Estimates, from a fitted model

Columns: ML-estimated volume per atom [Å³]; ML-estimated modulus of compression [GPa]; ML-estimated thermal conductivity [W/(cm K)]
MoH6C2SeNCl3 | 14.6 12.9 0.013
P6_3/mmc K3LuSi2Se7 | 28 22.2 0.0077
Zr3GeN | 16.7 159 0.15
K3AuO2 | 23 29.7 0.012
YB | 17.4 91 0.30
Er8Sn3Sb5 | 28 68 0.16
V2CoNiO7 | 11.5 98 0.028
BaTbCl6 | 27 29.5 0.009
Ba3Cr3O13Pr3Zn | 13.8 126 0.020
Te0.2V5.8O13 | 11.8 120 0.026
PtCoSeO | 14.2 158 0.52
Sm4Ni2MgGe4 | 21 84 0.042
TiBeAuF9 | 13.9 16.6 0.013
Yb0.95Mg0.05 | 39 18.5 0.013
Sn2Ni | 19.4 96 0.52
AsCNCl4S | 25 8.2 0.012